Estimated by a model fitted to DFT

zinc-blende InP (space group F-43m), Cu on In's site next to Ga on P's site | ML-HSE06 (remark: shallow levels aren't counted) | ε(-1/-2) − E_V: 1.32 eV
α-quartz SiO2, Se on O's site next to interstitial H | ML-HSE06 (remark: shallow levels aren't counted) | ε(+1/-1) referenced to the valence band edge: 5.06 eV
3C-SiC (space group F-43m), nearest-neighbor pair of a Fe_i interstitial and substitutional oxygen on the carbon sublattice | ML-predicted HSE06 (remark: shallow levels aren't counted) | location of ε(+2/+1) above the valence band edge: 1.42 eV
beta-Ga2O3 (space group C2/m), substitutional Mo on the Ga site and an extra Fe atom between lattice sites side by side | surrogate HSE06 (remark: shallow levels aren't counted) | thermodynamic charge transition level (+2/+1) from the valence band: 2.54 eV
rutile SnO2, Na_Sn-H_i pair | estimated HSE06 (remark: shallow levels aren't counted) | +2/+1 level relative to the VBM: 0.07 eV
monoclinic HfO2, Fe interstitial directly beside the Mn interstitial | surrogate HSE06 (remark: shallow levels aren't counted) | -1/-2 ionization level above the VBM: 5.58 eV
rutile (TiO2), vacancy on the Ti sublattice paired with interstitial Cr at nearest-neighbour distance | surrogate HSE06 (remark: shallow levels aren't counted) | thermodynamic charge transition level (+3/+2) from the valence band: 0.65 eV
cubic BN, Mo_B-V_N pair | estimated HSE06 (remark: shallow levels aren't counted) | ε(+4/+3) − E_V: 0.18 eV
α-Al2O3 (space group R-3c), S on O's site next to Zn on Al's site | estimated HSE06 (remark: shallow levels aren't counted) | transition level for +5/+3 relative to the VBM: 0.23 eV
zinc(II) oxide (ZnO), Fe substitutional on Zn adjacent to a vanadium interstitial | surrogate DFT-HSE06 (remark: shallow levels aren't counted) | charge-state transition level (+2/+1) referenced to the VBM: 1.76 eV
diamond-cubic Ge, carbon substituting for germanium next to substitutional fluorine on the germanium sublattice | estimated HSE06 (remark: shallow levels aren't counted) | transition level above valence band (0/-1): 0.59 eV
bixbyite In2O3, one S atom in place of a host O atom as a nearest neighbour of the W-on-In substitution | ML-HSE06 (remark: shallow levels aren't counted) | +7/+5 charge-state transition energy above the VBM: 0.06 eV
silicon, Pt_Si-Si_i pair | ML-HSE06 (remark: shallow levels aren't counted) | E(0/-1) − E_VBM: 0.93 eV
Cu2O (space group Pn-3m), W_Cu-Cl_i complex | ML-predicted HSE06 (remark: shallow levels aren't counted) | +2/+1 ionization level above the VBM: 0.03 eV
wurtzite BeO, Mg substituting for Be in the first coordination shell of one C atom in place of a host O atom | surrogate HSE06 (remark: shallow levels aren't counted) | energy of the +2/+1 transition above the valence band top: 2.62 eV
rhombohedral LaAlO3 (space group R-3c), Hf substituting for Al paired with Sc in place of one Al atom | estimated HSE06 (remark: shallow levels aren't counted) | transition level for +2/+1 relative to the VBM: 0.06 eV
monoclinic ZrO2, beryllium in place of one zirconium atom beside barium substituting for zirconium | ML-HSE06 (remark: shallow levels aren't counted) | E(-2/-4) − E_VBM: 2.57 eV
Hf0.5Zr0.5O2 in hafnia's polar orthorhombic form, with Hf and Zr in alternate (001) planes, nearest-neighbor pair of silicon at a zirconium site and gallium in place of one hafnium atom | ML-predicted HSE06 (remark: shallow levels aren't counted) | location of ε(+1/0) above the valence band edge: 0.8 eV
2H-WS2 (space group P63/mmc), Hf on W's site next to Zr on W's site | surrogate HSE06 (remark: shallow levels aren't counted) | thermodynamic charge transition level (-2/-3) from the valence band: 1.27 eV
wurtzite AlN, 1NN complex of substitutional O on the N site with the Nb_Al substitutional defect | ML-HSE06 (remark: shallow levels aren't counted) | 0/-1 level relative to the VBM: 4.58 eV
diamond, nearest-neighbor pair of a N atom at an interstitial site and B substituting for C | ML-predicted HSE06 (remark: shallow levels aren't counted) | ε(+1/0) referenced to the valence band edge: 0.14 eV
zinc-blende AlAs (space group F-43m), Re_Al substitutional defect in the first coordination shell of an empty Al lattice site | estimated HSE06 (remark: shallow levels aren't counted) | energy of the -2/-3 transition above the valence band top: 1.95 eV
periclase (MgO), F at a site normally held by O with the C_O substitutional defect as its nearest neighbour | ML-HSE06 (remark: shallow levels aren't counted) | +3/+2 level, VBM-referenced: 1.87 eV
sphalerite ZnSe, C_Se-V_Zn complex | estimated HSE06 (remark: shallow levels aren't counted) | transition level above valence band (+2/0): 0.47 eV